Surrogate-model predictions

When Si on Ca's site next to interstitial O in CaF2 in Fm-3m is calculated with ML-HSE06 hybrid DFT (remark: shallow levels aren't counted), the charge-state transition level (+3/+2) referenced to the VBM is 0.66 eV.